Estimates, from a fitted model

Columns: ML-estimated zero-frequency dielectric constant; ML-estimated ΔH_f [eV/at.]; ML-estimated modulus of elasticity [GPa]; ML-estimated band gap [electronvolts]; ML-estimated Debye temperature θ_D [K]
Na<sub>2</sub>SiBr<sub>6</sub> is 6.2 -1.37 14.9 4.48 144
CaCo<sub>0.92</sub>Al<sub>0.1536</sub>Ga<sub>0.0064</sub>Si<sub>1.92</sub>O<sub>6</sub> is 8.4 -2.94 163 3.95 610
Ca<sub>3</sub>Fe<sub>3</sub>Ta<sub>4</sub>O<sub>16</sub> is 20.4 -2.85 157 2.19 414
Ba2Li4GeC2S10 is 9.6 -1.15 40.7 3.30 268
Sr4Bi6O13 is 24.8 -1.96 63 2.77 234
SiWO<sub>4</sub> is 10.1 -2.48 239 1.65 535
InGa<sub>3</sub>Si<sub>3</sub>N<sub>8</sub> is 10.3 -0.89 274 3.85 642
CuDy2O4 [No. 139] is 16.6 -3.03 185 1.59 382
Ba2Ta2S7 is 34.8 -1.65 55 1.31 222
Na<sub>2</sub>TiZnO<sub>4</sub> is 8.9 -2.46 82 4.04 424
LiYb<sub>2</sub>SbSe<sub>6</sub> is 21.3 -1.25 49.8 0.70 195
Tb<sub>3</sub>Ta<sub>5</sub>Ti<sub>3</sub>Ag<sub>2</sub>S<sub>24</sub> is 33.6 -1.35 82 0.77 282
tetragonal Rb<sub>3</sub>GaCl<sub>6</sub> [I4<sub>1</sub>/a] is 5.8 -1.97 16.5 5.42 160
Ti<sub>0.25</sub>Si<sub>0.25</sub>Hf<sub>0.25</sub>Pb<sub>0.23</sub>Sr<sub>0.02</sub>O<sub>2</sub> is 19.5 -2.82 176 3.15 432
Ca<sub>3</sub>WN<sub>4</sub> is 12.3 -1.18 108 2.79 389
Ba<sub>2.4</sub>Sr<sub>0.6</sub>MnNb<sub>2</sub>O<sub>9</sub> is 45.3 -3.10 180 2.50 423
Sr2Mg4Si2NiO11 is 9.0 -3.03 166 4.64 590
CsNb<sub>3</sub>Ag<sub>6</sub>S<sub>9</sub>Se<sub>2</sub> is 6.7 -0.68 28.7 2.05 167
Pb5Sb4O15 is 37.7 -1.48 130 3.10 314
LiGa2SbO6 is 12.2 -2.08 179 4.40 516
Li2Na4O10SrTi3 is 21.4 -2.78 130 3.82 520
CrGeO<sub>3</sub> is 11.0 -2.08 181 2.73 528
LaSmO<sub>3</sub> is 28.1 -3.78 160 5.15 388
Ca4NdB2.7Tl0.3O10 is 11.8 -3.17 108 4.86 456
Ga5Gd3TiO14 is 22.3 -2.90 166 4.11 448
Sr<sub>5</sub>Ta<sub>2.8</sub>Nb<sub>1.2</sub>O<sub>15</sub> is 33.7 -3.30 173 4.14 403
RbSnI<sub>5</sub> is 8.3 -0.78 12.0 1.76 95.5
FeP<sub>3</sub>S<sub>9</sub> is 7.3 -0.36 31.7 2.20 236
BiP<sub>3</sub>(CaSe<sub>4</sub>)<sub>3</sub> is 15.0 -0.81 37.9 1.81 194
Si<sub>0.9</sub>Zr<sub>2.1</sub>N<sub>4</sub> is 22.8 -1.59 258 2.78 591
Cs<sub>2</sub>RbVO<sub>4</sub> is 8.2 -2.34 29.9 4.10 196
ordered Mg<sub>0.75</sub>Zn<sub>0.25</sub>SnSb<sub>2</sub> is 16.9 -0.19 48.4 0.55 222